Read every value below as a machine-learned estimate of what the stated method would give, not as a calculation or measurement. Some random noise has been added.

The entry for Co(0001) on WSi2(001) (molybdenum disilicide structure) with H at 0.50 monolayer coverage trapped beneath the film (remark: not checked against measurements) records the ML-estimated r2SCAN interfacial work of separation (both surfaces relaxed, impurity retained by the one that binds it more strongly) as 2.9 J/m².
Estimated binding energy for an interstitial Pd atom next to Cu occupying one C site in C (Fd-3m) (remark: all defects neutral) (ML-estimated HSE06): 5.8 eV.
ML-estimated r2SCAN+rVV10 predicts the work of separation (relaxed, with the impurity staying on whichever surface gives the lower energy) for Pb(111)/V-ended V2AlC(0001) (211 MAX structure) with 1.33 ML of F between film and substrate (remark: this method has passed no lab check, and failed one on pairs that react) to be about 0.4 J/m2.
We report the ML-estimated HSE06 binding energy (energy released when two neutral defects form a neutral pair) for the Mn_i defect adjacent to an extra Mn atom between lattice sites in Si as 1.76 eV.
Modelling TaN(001) (rock salt structure) coated with Ni(111), with H at a dose of 4.2e14 cm^-2 at the boundary (remark: this method has passed no lab check, and failed one on pairs that react) with ML-estimated r2SCAN+rVV10, one finds that the relaxed work of separation (impurity left on the energetically preferred surface) is about 3.2 J/m².
ML-estimated r2SCAN+rVV10 puts the separation energy per unit area (after relaxation, impurity kept on the side that minimizes the energy) for an interface holding 3.0e14 Cr atoms per square centimetre between Pd(111) and Hf-ended orthorhombic perovskite-type SrHfO3(101) (remark: this method failed a lab check: a work of adhesion's change between two substrates) at 2.4 J/m2.
The ML-estimated HSE06 prediction for the defect-defect binding energy of the first-neighbour pair formed by Br substituting for O and the La-on-Hf substitution in polar orthorhombic HfO2 (remark: all defects neutral) is 4.7 eV.
The ML-estimated HSE06 prediction for the pair dissociation energy (energy needed to split the neutral pair into isolated neutral defects) of Ca on the Ge sublattice immediately neighbouring the Al_i defect in Ge (Fd-3m) is 2.5 eV.
Within the ML-estimated r2SCAN approximation, the segregation energy (best interface site versus semiconductor bulk, negative values favour pile-up) for one vanadium atom in an interstitial position at the interface between Ca2N and Si(111) (remark: an idealized interface) takes the value about -1.8 eV.
We consider Se occupying one Si site as a nearest neighbour of the Hf-on-Si substitution in SiGe, ordered as zinc blende (the real alloy is random), for which the ML-estimated HSE06 complex binding energy (sum of the two neutral formation energies minus that of the neutral pair) is 0.1 eV.
Here the complex binding energy (sum of the two neutral formation energies minus that of the neutral pair) for Be substituting for Ga and O at an interstitial site on neighbouring sites in In0.5Ga0.5As, with In and Ga in alternate (001) planes (the real alloy is mostly random) is given by ML-estimated HSE06 as 1.2 eV.
For the interface segregation energy (referenced to the dopant inside the semiconductor, negative if the best interface site attracts it) for an extra W atom between lattice sites at an interface site in the V3Si/Si(110) stack (remark: an idealized interface), the ML-estimated r2SCAN value is -2.60 eV.
